# Values estimated by a neural network for possibly hypothetical materials (not calculations)

Rh solute in hcp Co at 500 K; ML-r2SCAN; free energy of solute segregation to grain boundaries: -0.19 eV